Estimates, from a fitted model

Columns: ML-estimated band gap energy [eV]; ML-estimated energy of formation [eV/atom]; ML-estimated heat conductivity [W/(m K)]; ML-estimated mean atomic volume [Å³]; ML-estimated Young's modulus [GPa]
Cl₃MoNd₃O₆ (No. 176): 3.13, -3.0, 1.6, 15.5, 120
Ca0.6Pb0.4Al2O4: 4.94, -3.2, 2.8, 13.2, 120
LiBaPSe₄: 2.61, -1.2, 1.1, 28, 32
TaSmCa₂O₆: 4.52, -3.5, 2.2, 13.4, 190
BaAs₂Se₄: 1.65, -0.77, 0.78, 29, 32
Zn₀.₉₆Cd₀.₀₄S: 3.54, -1.0, 10, 20, 90
Rb2ZnSe2: 3.39, -1.2, 1.0, 32, 26
Zn2AsBr: 2.29, -0.63, 2.6, 25, 48
Pb₃RbK₃I₉Cl: 2.23, -1.1, 0.27, 41, 18
BiRbTe₂: 0.58, -0.61, 0.68, 38, 39
Cd3As1.7P0.3 (P42/nmc): 0.11, -0.16, 1.7, 25, 56
HfSe₂O₈: 4.72, -1.6, 3.3, 13.4, 90
Rb2Mo2S2O11: 3.35, -1.8, 1.6, 16.0, 36
CdSmNaSe₃: 2.34, -1.5, 1.2, 27, 48
K₂Se₂S₂O₁₁: 4.56, -1.5, 1.3, 15.0, 31
Zn₃SrO₄ (No. 223): 3.31, -2.1, 3.7, 13.0, 120